Al₃Ba on top of a-ZrO₂
functional: ML-r2SCAN
remark: a learned potential made the glass
unrelaxed work of separation: 1.78 J/m2